Estimated by a model fitted to DFT

With ML-predicted r2SCAN+rVV10, we obtain for P4/nmm AcOCl(001) on P-3m1 CaO2H2(0001) a work of separation of 0.2 J/m².
With ML-predicted r2SCAN+rVV10, we obtain for a Pt$_3$Sn(111)/ruthenium dioxide (101) (rutile structure) stack (remark: this method has passed no lab check, and failed one on pairs that react) a work of separation of 1.7 J/m².
Calculations on a thorium mononitride (100) [Fm-3m]/cadmium sulfide (100) [F-43m] junction with ML-predicted r2SCAN+rVV10 (remark: this method failed a lab check: work of separation) yield a work of separation of 1.6 J/m².
With ML-predicted r2SCAN+rVV10, we obtain for a scandium diboride (0001) [P6/mmm]/nickel fluoride (100) [P4$_2$/mnm] junction (remark: this method failed a lab check: work of separation) a work of separation of 1.6 J/m².
Calculations on a silicon nitride (10-10) [P31c]/tricalcium tungstate (010) [P2$_1$/c] junction with ML-predicted r2SCAN+rVV10 yield a work of separation of 3.2 J/m².
Calculations on a Mo$_3$B$_2$(110) [P4/mbm]/titanium diselenide (0001) [P-3m1] junction with ML-predicted r2SCAN+rVV10 yield a work of separation of 2.4 J/m².
Calculations on a tetrapalladium sulfide (100) [P-42$_1$c]/silica(101) [P4$_1$2$_1$2] junction with ML-predicted r2SCAN+rVV10 (remark: this method failed a lab check: work of separation) yield a work of separation of 2.1 J/m².
Calculations on a Pt$_3$Ge(101) [I4/mcm]/palladium(100) [Fm-3m] junction with ML-predicted r2SCAN+rVV10 yield a work of separation of 3.5 J/m².
Calculations on a Ta$_5$B$_6$(010) [Cmmm]/triiron aluminide (110) [Fm-3m] junction with ML-predicted r2SCAN+rVV10 yield a work of separation of 5.7 J/m².
With ML-predicted r2SCAN+rVV10, we obtain for a MgAs$_4$(101) [P4$_1$2$_1$2]/aluminum arsenide (110) [F-43m] junction a work of separation of 1 J/m².
With ML-predicted r2SCAN+rVV10, we obtain for an iron(110) [Im-3m]/Hf$_5$Al$_3$N(10-11) [P6$_3$/mcm] junction a work of separation of 3.7 J/m².
With ML-predicted r2SCAN+rVV10, we obtain for a molybdenum(110) [Im-3m]/InGaP$_2$(100) [P-4m2] [zincblende (110)] junction (remark: this method failed a lab check: work of separation) a work of separation of 3 J/m².
Calculations on a LuRh$_2$(111) [Fd-3m]/scandium diboride (11-20) [P6/mmm] junction with ML-predicted r2SCAN+rVV10 yield a work of separation of 4.3 J/m².
Calculations on a LaRu$_2$(110) [Fd-3m]/calcium fluoride (110) [Fm-3m] junction with ML-predicted r2SCAN+rVV10 (remark: this method failed a lab check: work of separation) yield a work of separation of 1 J/m².
Calculations on a SrPd$_2$(111) [Fd-3m]/lead(II) oxide (100) [Pbcm] junction with ML-predicted r2SCAN+rVV10 (remark: this method failed a lab check: work of separation) yield a work of separation of 0.9 J/m².
With ML-predicted r2SCAN+rVV10, we obtain for a boron subarsenide (0001) [R-3m]/tungsten diselenide (0001) [P6$_3$/mmc] junction a work of separation of 0.5 J/m².
Calculations on a barium(110)/La-terminated lanthanum oxyorthosilicate (010) (X1 oxyorthosilicate structure) stack with ML-predicted r2SCAN+rVV10 (remark: this method failed a lab check: a work of adhesion's change between two substrates) yield a work of separation of 0.8 J/m².
With ML-predicted r2SCAN+rVV10, we obtain for a nickel monoaluminide (110) [Pm-3m]/barium stannate (110) [Pm-3m] junction (remark: this method failed a lab check: work of separation) a work of separation of 2 J/m².
Calculations on a tungsten carbide (10-10) [P-6m2]/lanthanum oxyselenide (01-11) [P-3m1] junction with ML-predicted r2SCAN+rVV10 (remark: this method failed a lab check: work of separation) yield a work of separation of 1.1 J/m².
Calculations on an iron diphosphide (010) [Pnnm]/MgO$_2$H$_2$(0001) [P-3m1] junction with ML-predicted r2SCAN+rVV10 yield a work of separation of 0.3 J/m².
With ML-predicted r2SCAN+rVV10, we obtain for a MnPd(001) [P4/mmm]/dihafnium silicide (001) [I4/mcm] junction a work of separation of 3.7 J/m².
With ML-predicted r2SCAN+rVV10, we obtain for a bismuth telluride (0001) [R-3m]/indium fluoride (01-12) [R-3c] junction a work of separation of 0.3 J/m².
Calculations on a tantalum diantimonide (001) [C2/m]/Pt$_6$Si$_5$(001) [P2$_1$/m] junction with ML-predicted r2SCAN+rVV10 yield a work of separation of 3.1 J/m².
Calculations on Cu(001) on Al2SiO5(001) (andalusite structure) with ML-predicted r2SCAN+rVV10 (remark: this method failed a lab check: a work of adhesion's change between two substrates) yield a work of separation of 0.8 J/m².